Calculated results with some random noise added

* bixbyite In2O3, Zn_In-N_O complex: approximate HSE06 (remark: at or just beyond a band edge in HSE06) transition level above valence band (-1/-2) 2.93 eV
* Cu2O (Pn-3m), Cl on O's site next to Na on Cu's site: approximate HSE06 (remark: Cl_O–Na_Cu(-1) has rearranged away from the named sites) transition level above valence band (+1/-1) 1.77 eV
* MgO, V_O-Ti_Mg complex: approximate HSE06 (remark: Ti_Mg–v_O(+4) may not be converged) transition level above valence band (+4/+3) 1.29 eV
* HfO2 (Pca21), Mg on Hf's site next to N on O's site: approximate HSE06 transition level above valence band (+3/+2) 1.07 eV
* diamond cubic Si (Fd-3m), Pt on Si's site next to Se on Si's site: approximate HSE06 transition level above valence band (+1/0) 0.56 eV
* theta-Al2O3 (C2/m), Ga on Al's site next to a vacancy of Al: approximate HSE06 transition level above valence band (+1/0) 0.02 eV
* β-Ga2O3 (C2/m), Mg on Ga's site next to S on O's site: approximate HSE06 transition level above valence band (+1/-1) 2.21 eV
* β-Si3N4, V_N-C_N complex: approximate HSE06 transition level above valence band (+2/0) 1.41 eV
* ordered Hf0.5Zr0.5O2 (#7), Si_Hf-Sc_Hf complex, compositionally ordered alloy: approximate HSE06 transition level above valence band (0/-1) 1 eV
* anatase TiO2 (I41/amd), vacancy of O next to interstitial H: approximate HSE06 (remark: the atom fills the vacancy) transition level above valence band (+3/+1) 3.44 eV
* hafnon (HfSiO4), Y_Hf-Ti_Hf complex: approximate HSE06 transition level above valence band (-2/-3) 6.88 eV
* BN (F-43m), Mg on B's site next to Si on B's site: approximate HSE06 transition level above valence band (+1/0) 0.58 eV
* quartz (SiO2) (#154), Zr_Si-S_O complex: approximate HSE06 transition level above valence band (+1/0) 2.12 eV
* cubic ZnS, V_Zn-Na_Zn complex: approximate HSE06 (remark: Na_Zn–v_Zn can rearrange into a lower defect) transition level above valence band (-1/-3) 1.82 eV
* AlN, V_N-Zr_Al complex: approximate HSE06 (remark: Zr_Al–v_N(+4) may not be converged; at or just beyond a band edge in HSE06) transition level above valence band (+4/+3) 0.15 eV
* zinc-blende SiGe (F-43m), P on Ge's site next to P on Si's site, an ordered alloy: approximate HSE06 (remark: P_Ge–P_Si(+2) can rearrange into a lower defect; P_Ge–P_Si can rearrange into a lower defect) transition level above valence band (+2/+1) 0.55 eV